Estimated by a model fitted to DFT

| crystal | functional | remark | ideal work of separation [J/m²] |
|---|---|---|---|
| film of Fm-3m Pt(100) on Pn-3m Cu<sub>2</sub>O(110) | surrogate r2SCAN+rVV10 | this method failed a lab check: work of separation | 2.46 |
| P213 PtAl(100) on I4/mcm V5Si3(100) | surrogate r2SCAN+rVV10 | - | 4.21 |
| film of P6<sub>3</sub>/mmc Os(0001) on Pna2<sub>1</sub> ZnCl<sub>2</sub>(110) | surrogate r2SCAN+rVV10 | this method failed a lab check: work of separation | 0.83 |
| P42/nmc Nb4O5(100) on Pm-3m Ca3SnO(100) | surrogate r2SCAN+rVV10 | this method failed a lab check: work of separation | 1.46 |
| film of Pnma Pt<sub>3</sub>Ge<sub>2</sub>(101) on P-3m1 Tm<sub>2</sub>O<sub>2</sub>S(01-11) | surrogate r2SCAN+rVV10 | this method failed a lab check: work of separation | 1.06 |
| film of Fm-3m Th(100) on F-43m ZnS(100) | surrogate r2SCAN+rVV10 | this method failed a lab check: work of separation | 2.36 |
| film of P6<sub>3</sub>/mmc Ho(0001) on Pm-3m SrTl(111) | surrogate r2SCAN+rVV10 | - | 1.82 |
| film of I4<sub>1</sub>/a SrMoO<sub>4</sub>(001) on Cmcm La<sub>3</sub>TaO<sub>7</sub>(100) | surrogate r2SCAN+rVV10 | - | 0.63 |